# Values estimated by a neural network for possibly hypothetical materials (not simulated directly)

ML-r2SCAN+U run on orthorhombic Sr5La6Ti5O19 [Pmma] finished: predicted band gap = 0.21 eV
ML-r2SCAN+rVV10 with HSE06 band edges run on Pbcn Mo2C(010) on Ia-3 Dy2O3(110) (remark: this method failed a lab check; 4f levels left out) finished: n-type barrier height = 1.42 eV
ML-r2SCAN with HSE06 band edges run on cubic CuGa2O4 [Fd-3m], oxygen self-interstitial (O_i) (remark: further charges may be stable) finished: trap level E_t − E_v (+/0) = 0.89 eV
ML-r²SCAN run on amorphous SiO2/HfO2 gate stack with 75% Sr–25% Pb oxide dipole layer (remark: a learned potential made the glass; this method failed a lab check; the HfO2 is largely crystalline) finished: V_t shift = -1.155 V
ML-r2SCAN+rVV10 run on amorphous W22Te51S27 (remark: a learned potential made the glass) finished: formation energy relative to the pure elements = -0.21 eV/atom
ML-r2SCAN+U run on tetragonal LiPdCoF6 [P42nm] finished: average electron effective mass = 15.9 m0
ML-r²SCAN run on triclinic Ti3Nb3W2O16 [P-1], neutral vacancy on the oxygen sublattice (VO), O-rich chemical potentials finished: ΔE_f = 5.56 eV
ML-r²SCAN run on rhombohedral CaAu6Al [R32] finished: enthalpy of formation = -0.41 eV/atom
ML-r²SCAN run on amorphous Sb65Sc35 oxynitride with 21% N (remark: a learned potential made the glass) finished: energy of formation (E_form) = -1.91 eV/atom
ML-r²SCAN run on cubic NaSr2IO6 [Fm-3m] finished: B_0 = 94 GPa
ML-HSE06 run on cubic CsBaGaH6 [F-43m] finished: predicted band gap = 3.27 eV
ML-r2SCAN+rVV10 run on Al(111)/SrO(001) interface (remark: this method failed a lab check) finished: work of interfacial separation per unit area = 0.90 J/m²
ML-HSE06 run on rhombohedral PdCrSe3 [R-3] finished: predicted band gap = 0.00 eV
ML-r²SCAN run on trigonal SmLu2Bi3 (21-32) [P-3m1] finished: WF = 3.87 eV
ML-r²SCAN run on hexagonal Ti6PtSb2 [P-62m] finished: predicted band gap = 0.00 eV
ML-r²SCAN run on orthorhombic Pt5In3 [Cmmm] finished: B_0 = 185 GPa
ML-DD-RSH-CAM run on monoclinic In2Ti2O7 [C2/m], interstitial sodium atom (Na_i) (remark: further charges may be stable) finished: trap level E_t − E_v (+/0) = 5.26 eV
an ML model of a learned potential run on amorphous Si54La38Ti8 oxynitride with 31% N finished: mass per unit volume = 4.42 g/cm3
ML-r2SCAN+rVV10 run on monoclinic PtAl15Se16S8 [Cm] finished: predicted band gap = 0.70 eV
ML-HSE06 run on monoclinic BeAs2 [P21/c], vacancy on the arsenic sublattice (VAs) (remark: further charges may be stable) finished: trap level E_t − E_v (+/0) = 0.35 eV
ML-r²SCAN run on amorphous P50Al31Zr19 oxide (remark: a learned potential made the glass) finished: static dielectric constant = 6.77
ML-r2SCAN+rVV10 run on monolayer α-In2Se3 (tetrahedral In down) supported on Ru(10-10) finished: rigid work of separation = 4.29 J/m²
ML-r²SCAN run on orthorhombic Zr4TiW4C8 [Cmmm] finished: predicted band gap = 0.00 eV
ML-r²SCAN run on orthorhombic CdMg3O4 [Pmn21] finished: ε_s = 6.9